Machine-learning estimates, not calculations

Calculations on cubic ZnSe2(100) on antiperovskite Na3OCl(100) with surrogate r2SCAN+rVV10 yield a work of separation of 1.11 J/m².
With surrogate r2SCAN+rVV10, we obtain for Cmcm TaB(010) on P63/mmc CuS(0001) a work of separation of 4.01 J/m².
With surrogate r2SCAN+rVV10, we obtain for 6H SiC(0001)B on trigonal PtS2(0001) a work of separation of 0.81 J/m².
With surrogate r2SCAN+rVV10, we obtain for rhombohedral NaLuS2(0001) on tetragonal LaCuOS(001) a work of separation of 1.08 J/m².
With surrogate r2SCAN+rVV10, we obtain for hexagonal NbN(10-10) on antifluorite Ir2P(110) a work of separation of 2.2 J/m².
With surrogate r2SCAN+rVV10, we obtain for tetragonal FePt(101) on tetragonal Ta2B(101) a work of separation of 4.15 J/m².
With surrogate r2SCAN+rVV10, we obtain for rhombohedral Ti2O3(11-20) on rhombohedral Ba3W2O9(11-20) (remark: this method failed a lab check: work of separation) a work of separation of 1.03 J/m².
With surrogate r2SCAN+rVV10, we obtain for bcc Cs(100) on marcasite-type CuSe2(010) a work of separation of 1.12 J/m².